# Machine-learning estimates for known or invented materials (not calculations)

When a film of cubic MgAl2O4(100) on cubic BaO(100), fit 2 is calculated with ML-r²SCAN+rVV10 with HSE06 band edges, the ΔE_v (film relative to the substrate) is -2.51 eV.
We ran ML-r²SCAN+rVV10 on monoclinic Cr2H2O7 [P21/c, #14] and found that its bulk modulus K is 21.9 GPa.
We ran an ML model of a dielectric-dependent hybrid with spin–orbit coupling on the KTaxSb1−xO3 (x = 0.75)/BaTiO3 heterojunction on SrGeO3(001) (remark: this method failed a lab check) and found that its ΔE_c (second layer relative to the first layer) is -0.34 eV.
We ran ML-HSE on amorphous 78.8SiO2–12.7Al2O3–8.5Sc2O3 (mol%) (remark: a learned potential made the glass) and found that its predicted bandgap with tail states is 5.70 eV.
We ran ML-r²SCAN with HSE06 band edges on an O_{i} center in rhombohedral Ca2GeO6Sn [R3, #146] (in the growth that favours it most) (remark: further charges may be stable) and found that its formation energy for E_F in the middle of the band gap is 2.78 eV.
When a BaTi gate electrode on Al2O3 is calculated with ML-r²SCAN (remark: a learned potential made the glass; this method failed a lab check), the effective gate work function φ_m,eff is 3.24 eV.
We ran ML-r²SCAN+rVV10 on orthorhombic Ge4OS3 [Pmn21, #31] and found that its formation energy from the elements is -0.42 eV atom⁻¹.
We ran ML-r²SCAN on a-Al0.75Sr0.15La0.1O0.49N0.623 (remark: a learned potential made the glass) and found that its dielectric constant κ (static) is 12.4.
When Sb as a dilute alloying solute in hexagonal Ru [P63/mmc, #194] is calculated with ML-r²SCAN, the E_sol relative to the pure solute element is 1.01 eV.
When monoclinic AgInO8Se2 [C2/m, #12] is calculated with ML-r²SCAN, the electron band mass is 0.42 m₀.
When the Ni(111)/1L GeS junction is calculated with ML-r²SCAN+rVV10, the work per unit area to rigidly separate the interface is 2.14 J/m².
We ran ML-r²SCAN on Pd as a dilute alloying solute in tetragonal Tl [I4/mmm, #139] and found that its E_sol relative to the pure solute element is 0.07 eV.